The numbers that follow are not calculations or measurements: all are machine-learned estimates of what the specified method would give. Some random noise has been added.

The ML-estimated HSE06 prediction for the pair binding energy (energy of the isolated neutral defects minus that of the neutral pair) of a single Ru interstitial directly beside Pt at a site normally held by Si in SiGe is 1.4 eV.
In the case of an interface holding a sheet density of 3.3e14 O atoms per cm² between W(110) and orthorhombic perovskite-type CaZrO3(001) (remark: this method failed a lab check: a work of adhesion's change between two substrates), the interfacial work of separation (both surfaces relaxed, impurity retained by the one that binds it more strongly) from ML-estimated r2SCAN+rVV10 is 2.1 J/m2.
For the relaxed separation work for the interface between Cr(110) and fluorite-type SrF2(111) containing 11.3 H atoms per square nanometre (remark: this method failed a lab check: a work of adhesion's change between two substrates), the ML-estimated r2SCAN+rVV10 value is about 0.56 J/m2.
For the neutral-pair binding energy for the nearest-neighbour configuration of one Al atom in an interstitial position and the Mn-on-Hf substitution in HfSiO4 (I41/amd), the ML-estimated HSE06 value is about 7.3 eV.
The entry for a vacancy whose nearest neighbours include two In in silicon with Ta at an interstitial site attached records the ML-estimated HSE06 sequential binding energy (energy with which the preformed neutral cluster holds one further neutral interstitial) as about 2.2 eV.
Turning to the Ti(0001)/FeB-type TiB(210) interface with C at a dose of 7.7e14 cm^-2 (remark: this method has passed no lab check, and failed one on pairs that react), the ML-estimated r2SCAN+rVV10 relaxed separation work (lower of the values for leaving the impurity on the film or on the substrate) amounts to 4.4 J/m².
For the relaxed separation work (lower of the values for leaving the impurity on the film or on the substrate) of the Pb(001)/N-ended antiperovskite-type Ti3AlN(001) interface after the addition of 8.9 atoms of O per square nanometre (remark: not checked against measurements), ML-estimated r2SCAN yields 0.1 J/m².
The entry for an overlayer of Bi(0001) on Ta-ended TaB2(0001) (aluminium diboride structure) with Cl at 2.14 monolayer coverage at the buried interface (remark: not checked against measurements) records the ML-estimated r2SCAN relaxed adhesion energy (work per area to split the interface, minimized over which surface keeps the impurity) as 0.1 J/m2.
The table lists the ML-estimated r2SCAN interface segregation energy (referenced to the dopant inside the semiconductor, negative if the best interface site attracts it) for the Sn_Ge substitutional defect at the buried interface of Ta5Sb4-covered Ge(111) (remark: an idealized interface) as -0.5 eV.
The ML-estimated r2SCAN value of the relaxed work of separation (impurity left on the energetically preferred surface) for RuAl(110) in contact with Sr-ended orthorhombic perovskite-type SrHfO3(101) across an interface containing 10.5 atoms/nm² of Cl (remark: not checked against measurements) is 0.40 J/m².
The binding energy (cost of moving the two defects far apart, all species neutral) obtained with ML-estimated HSE06 for a complex of interstitial Na and a single vanadium interstitial at nearest-neighbour separation in orthorhombic Si2N2O is 1.2 eV.
For the segregation energy (negative when the best interface site is more stable than a site inside the semiconductor) for an interface between MnSi and SiGe(001) containing substitutional Ga on the Si site (remark: an idealized interface), the ML-estimated r2SCAN value is -0.52 eV.
